Approximate values from a learned model for known or invented materials:

| formula | space group | functional | estimated band gap [eV] |
|---|---|---|---|
| Ti2Cu2AgO8 | P1 | ML-HSE06 hybrid DFT | 1.2 |